In place of calculations or measurements, all entries below give a machine-learned model's estimate of what the named method would yield. Some random noise has been added.

Applied to substitutional nickel paired with substitutional rhenium in diamond-cubic Ge, estimated HSE06 gives the binding energy (positive if they attract) (between neutral defects) as 0.9 eV.
The estimated HSE06 data give the complex binding energy for neutral defects (> 0 is attractive) for substitutional Ca on the Zn site adjacent to a vacant Zn site in zincblende zinc telluride as about 0.5 eV.
According to estimated HSE06, the pair binding energy for neutral pair from neutral constituents (energy cost of separating the pair) for the Pt-Ru pair (Pt_i–Ru_B) in h-boron nitride equals 1.99 eV.
The estimated HSE06 data give the trap binding energy (last interstitial only, all species neutral, positive if trapped) for the Ni_i defect held at the ZnV cluster in diamond cubic Si as 3.0 eV.
This section concerns one Al atom in an interstitial position where LaZn meets Si(100) (remark: an idealized interface), whose energy of segregation (dopant at the optimal interface site minus dopant in the semiconductor) in estimated r²SCAN is -3.6 eV.
Within the estimated r²SCAN approximation, the solute segregation energy (energy with the dopant at its preferred interface site less that with it in the semiconductor) for the Hf_i defect placed at the V3Pt-on-Ge(111) interface (remark: an idealized interface) takes the value -2.7 eV.
The estimated HSE06 pairing energy (> 0 is attractive) for neutral pair from neutral constituents for the Mo-Mo pair (MoSi–MoSi) in Si (silicon) is about 1.47 eV.
If you need the E_bind for neutral pair from neutral constituents (positive if bound) for Au on Si's site next to interstitial Pd in diamond cubic Si (Fd-3m), estimated HSE06 gives 1.2 eV.
Question: For the dopant-decorated vacancy Mg3AlV in germanium (remark: all defects neutral), what is the total vacancy-dopant binding energy in estimated HSE06? Answer: 3.50 eV.
The estimated HSE06 functional places the binding energy (positive if they attract) (between neutral defects) for substitutional Fe complexed with a Ru interstitial defect in diamond-cubic germanium at 2.23 eV.
